| Crystal | Space group | Theory | R2SCAN gap without the coupling [eV] |
|---|---|---|---|
| O12H11N3 | P21 | ML-r2SCAN | 3.88 |
| As2 Ca1 Se4 | I422 | ML-r2SCAN | 0.88 |
| Lu8Zr3SnO19 | P4 | ML-r2SCAN | 2.79 |
| intermetallic K₄HgBi₂ | R-3m | ML-r2SCAN | 0.83 |
| Ag2AsPdF9 | C2 | ML-r2SCAN | 1.28 |
| Br4 Cd1 I4 La2 | C2/m | ML-r2SCAN | 2.71 |
| francium lithium fluoride (FrLiF₂) | C2/c | ML-r2SCAN | 6.58 |
| Ag3 La2 Nb6 O22 V1 | P-1 | ML-r2SCAN | 1.78 |
| K1 Na1 P2 S1 Sc2 | P2₁/m | ML-r2SCAN | 0.75 |
| calcium zinc oxide (CaZnO₂) | P3₁21 | ML-r2SCAN | 2.89 |
| Br1 H2 I1 K4 O2 | P2₁/m | ML-r2SCAN | 4.25 |
| C₁₂H₁₂Br₃N₂Ge | P-1 | ML-r2SCAN | 1.88 |
| cadmium copper oxide (CdCuO₂) | P6₃cm | ML-r2SCAN | 0.35 |
| O6 Sr1 Te1 Zr1 | P312 | ML-r2SCAN | 3.49 |
| potassium cerium yttrium selenide (K₂CeY₂Se₆) | C2/m | ML-r2SCAN | 1.21 |
| C₁₆H₁₅ClN₂OS | C2 | ML-r2SCAN | 3.03 |
| BaAgTeF | P4/nmm | ML-r2SCAN | 2.11 |
| C6H5OP | P21 | ML-r2SCAN | 3.45 |
| C₅H₆Ge₆ | P2/c | ML-r2SCAN | 2.50 |
| Ca1 Pb3 Sn1 Sr3 Te8 | P4/mmm | ML-r2SCAN | 0.52 |
| Al2 Bi2 La2 O15 W2 | R3m | ML-r2SCAN | 3.12 |
| Nb3 O12 S1 Sc3 | Pm | ML-r2SCAN | 1.70 |
| intermetallic Ta₄Ni₅Sn₆ | I-4 | ML-r2SCAN | 0.61 |
| rubidium bismuth selenide (Rb₄Bi₂Se₅) | Cm | ML-r2SCAN | 1.87 |